formula, method, remark, VBO (LaAlO₃ relative to BiGaO₃) [eV]
"interface of LaAlO₃ with BiGaO₃, pseudomorphic on SrTiO₃(001)", an ML model of a dielectric-dependent hybrid+SOC, this method failed a lab check, -1.0